Estimates for ideal, clean interfaces

1. Au(100) (Fm-3m) on MgAu(100) (Pm-3m): surrogate r2SCAN+rVV10 ideal work of separation 2.83 J/m2
2. NiAl(110) (Pm-3m) on Gd2BiO2(101) (I4/mmm): surrogate r2SCAN+rVV10 ideal work of separation 1.23 J/m2
3. Pm-3m Cu3Au(100) on Im-3 IrAs3(100): surrogate r2SCAN+rVV10 (remark: this method failed a lab check: work of separation) ideal work of separation 2.51 J/m2
4. Ni3N(0001) (P6322) on HfB2(10-11) (P6/mmm): surrogate r2SCAN+rVV10 ideal work of separation 4.62 J/m2
5. Pnma CoB(210) on F-43m InSb(110): surrogate r2SCAN+rVV10 (remark: this method failed a lab check: work of separation) ideal work of separation 1.46 J/m2
6. ZrO2(110) (polar orthorhombic hafnia type) with a Cu3Au(111) overlayer: surrogate r2SCAN+rVV10 (remark: this method failed a lab check: a work of adhesion's change between two substrates) ideal work of separation 1.22 J/m2
7. TaAs(103) (I41md) on DyCl3(010) (Cmcm): surrogate r2SCAN+rVV10 (remark: this method failed a lab check: work of separation) ideal work of separation 0.22 J/m2
8. rutile-type OsO2(110) with an Al(111) overlayer: surrogate r2SCAN+rVV10 (remark: this method has passed no lab check, and failed one on pairs that react) ideal work of separation 2.81 J/m2
9. Cu3VS4(110) (P-43m) on Si(110) (Fd-3m): surrogate r2SCAN+rVV10 ideal work of separation 1.24 J/m2
10. Nb3Au(100) (Pm-3n) on ZrRu(100) (Pm-3m): surrogate r2SCAN+rVV10 ideal work of separation 4.91 J/m2
11. Mo3Ga(100) (Pm-3n) on Zr9S2(001) (I41/amd): surrogate r2SCAN+rVV10 ideal work of separation 4.55 J/m2
12. Ti2InN(0001) (P63/mmc) on InGaAs2(100) (P-4m2) [zincblende (110)]: surrogate r2SCAN+rVV10 (remark: this method failed a lab check: work of separation) ideal work of separation 2.9 J/m2
13. YCrO3(001) (Pnma) on Si(110) (Fd-3m): surrogate r2SCAN+rVV10 ideal work of separation 2.17 J/m2
14. SrZrO3(010) (Pnma) on ZnGa2Te4(001) (I-4): surrogate r2SCAN+rVV10 ideal work of separation 1.15 J/m2
15. B-terminated CuAl2-type Ta2B(001) with a Pd(111) overlayer: surrogate r2SCAN+rVV10 (remark: this method has passed no lab check, and failed one on pairs that react) ideal work of separation 4.38 J/m2
16. ScAl3(100) (Pm-3m) on SrHg(110) (Pm-3m): surrogate r2SCAN+rVV10 ideal work of separation 1.76 J/m2
17. ScAl3(110) (Pm-3m) on SrSnO3(001) (Pnma): surrogate r2SCAN+rVV10 (remark: this method failed a lab check: work of separation) ideal work of separation 2.9 J/m2
18. Sr(10-10) (P63/mmc) on Nb4AlC3(0001) (P63/mmc): surrogate r2SCAN+rVV10 ideal work of separation 1.89 J/m2
19. Ta3B2(100) (P4/mbm) on Ni3Ge(110) (Pm-3m): surrogate r2SCAN+rVV10 ideal work of separation 5.91 J/m2
20. CdSnP2(110) (I-42d) on ZnSe(110) (F-43m): surrogate r2SCAN+rVV10 ideal work of separation 1.29 J/m2
21. CoPt(100) (P4/mmm) on CuMnAs(100) (P4/nmm): surrogate r2SCAN+rVV10 ideal work of separation 3.57 J/m2
22. CrB-type NbB(111) with a CuZn(110) overlayer: surrogate r2SCAN+rVV10 (remark: this method has passed no lab check, and failed one on pairs that react) ideal work of separation 3.29 J/m2
23. Cu2MgSiSe4(010) (Pmn21) on AgGaS2(101) (I-42d): surrogate r2SCAN+rVV10 ideal work of separation 0.38 J/m2
24. Ti(0001) (P63/mmc) on Ir3Si4(100) (Pnma): surrogate r2SCAN+rVV10 ideal work of separation 4.45 J/m2
25. ZrNi3(0001) (P63/mmc) on Li2Te(111) (Fm-3m): surrogate r2SCAN+rVV10 (remark: this method failed a lab check: work of separation) ideal work of separation 1.06 J/m2
26. Pa(110) (I4/mmm) on CuInSe2(101) (I-42d): surrogate r2SCAN+rVV10 (remark: this method failed a lab check: work of separation) ideal work of separation 2.62 J/m2
27. BeF2(10-10) (P3121) on ZnSiO3(100) (C2/c): surrogate r2SCAN+rVV10 ideal work of separation 0.88 J/m2
28. Au(110) (Fm-3m) on ZrRu(111) (Pm-3m): surrogate r2SCAN+rVV10 ideal work of separation 3.68 J/m2
29. Nb4N5(100) (I4/m) on SrF2(111) (Fm-3m): surrogate r2SCAN+rVV10 (remark: this method failed a lab check: work of separation) ideal work of separation 1.24 J/m2
30. Cu2SiS3(010) (Cc) on AlNbO4(110) (C2/m): surrogate r2SCAN+rVV10 ideal work of separation 1.18 J/m2
31. P4/mmm FePt(101) on R-3m KLaS2(10-14): surrogate r2SCAN+rVV10 (remark: this method failed a lab check: work of separation) ideal work of separation 1.09 J/m2
32. R-3m Bi(0001) on R-3m Ca2AsI(10-11): surrogate r2SCAN+rVV10 (remark: this method failed a lab check: work of separation) ideal work of separation 0.3 J/m2